Estimated by a model fitted to DFT

surrogate HSE06 gives Ag on Hf's site next to N on O's site in monoclinic HfO2 in P21/c (remark: shallow levels aren't counted) a transition level above valence band (+3/+2) of 0.96 eV.